Values estimated by a neural network for known or invented materials (not calculations).

With ML-r²SCAN, we obtain for C10H16N4O7Zn [No. 2] a static εr of 4.6.
With ML-r²SCAN, we obtain for Ba2Bi2O7 [No. 74] a static εr of 18.
With ML-r²SCAN and r²SCAN+rVV10, we obtain for GaAlSe3 [Pmmn] a static εr of 9.
Calculations on ordered CuAlTe1.5S0.5 [No. 5] with ML-r²SCAN and r²SCAN+rVV10 yield a static εr of 10.
Calculations on Cu3Be2O5 [No. 47] with ML-r²SCAN+U and HSE06 yield a static εr of 8.
With ML-r²SCAN+U, we obtain for Ba3U3CoO14 [No. 121] a static εr of 19.
Calculations on TeS5 [No. 5] with ML-r²SCAN and r²SCAN+rVV10 yield a static εr of 8.
With ML-r²SCAN, we obtain for BaSiV2O8 [No. 12] a static εr of 11.